All results below come from a machine-learned surrogate that estimates what the named method would give; none is a calculation or measurement. Some random noise has been added.

Within surrogate HSE06, the pair binding energy for one Ba atom in place of a host Si atom and a single Hf interstitial side by side in SiGe (F-43m) (remark: all defects neutral) comes to about 2.3 eV.
If you need the work of adhesion (energy per area to part the interface into relaxed surfaces, leaving the impurity where the energy is lower) for Au(001) deposited over a sheet density of 1.1e15 Cl atoms per cm² on IrO2(100) (rutile structure) (remark: this method has passed no lab check, and failed one on pairs that react), surrogate r2SCAN+rVV10 gives 1.9 J/m².
Here the defect-defect binding energy for the first-neighbour pair formed by the W_i defect and Ca on a host lattice site in Ge (remark: all defects neutral) is given by surrogate HSE06 as 2.10 eV.
When the V(110)-on-LaAlO3(11-20) (rhombohedral perovskite structure) interface carrying F impurities at 2.5e14 cm⁻² (remark: this method failed a lab check: a work of adhesion's change between two substrates) is treated with surrogate r2SCAN+rVV10, the relaxed film-substrate work of separation is about 2.3 J/m2.
If you need the segregation energy (best interface site versus semiconductor bulk, negative values favour pile-up) for the Cr3Si/Si(110) interface with a single Nb interstitial (remark: an idealized interface), surrogate r2SCAN gives -1.8 eV.
The relaxed separation work (lower of the values for leaving the impurity on the film or on the substrate) that surrogate r2SCAN assigns to Rh(001) in contact with ZrO2(100) (polar orthorhombic hafnia structure) across an interface containing a sheet density of 1.2e15 H atoms per cm² (remark: not checked against measurements) is 0.6 J/m².
[surrogate HSE06] The complex binding energy (sum of the two neutral formation energies minus that of the neutral pair) for an extra Fe atom between lattice sites taken up by a vacancy on the O sublattice in bixbyite Y2O3 is 2.3 eV.
Our surrogate r2SCAN+rVV10 estimate of the relaxed work of separation (cost per unit area of detaching the film, with the impurity on the more favourable face) for Rh(111) on lithium niobate-type LiNbO3(11-20) with B at 2.4 atoms per nm² where the two meet (remark: this method failed a lab check: a work of adhesion's change between two substrates) is 1.22 J/m2.
In this work, the interfacial work of separation (both surfaces relaxed, impurity retained by the one that binds it more strongly) for the K(110)/TaN-ended TaN(10-11) (tungsten carbide structure) boundary decorated with 3.2 atoms of Mg per square nanometre (remark: not checked against measurements) at the surrogate r2SCAN level is 0.51 J/m2.
Method: surrogate HSE06; property: neutral complex binding energy; structure: the nearest-neighbour pair of a single N vacancy and the Sc_B substitutional defect in cubic BN; value: 3.29 eV.
Estimated segregation energy (energy change on moving the dopant from inside the semiconductor to its most stable interface site) for Al substituting for Si at the SiGe(001) face beneath a layer of V3Si (remark: an idealized interface) (surrogate r2SCAN): about -0.96 eV.
Checked the surrogate r2SCAN+rVV10 work of separation (relaxed, with the impurity staying on whichever surface gives the lower energy) for Pd(111) deposited over 3.3e14 F atoms per square centimetre on corundum-type In2O3(11-20) (remark: this method failed a lab check: a work of adhesion's change between two substrates) and got about 1.7 J/m².
Note that the surrogate r2SCAN+rVV10 interfacial work of separation for the Sn(100)/Pd2Si(10-11) (Fe2P structure) junction incorporating Cl at an areal density of 7.0 nm^-2 (remark: this method has passed no lab check, and failed one on pairs that react) is about 0.7 J/m².
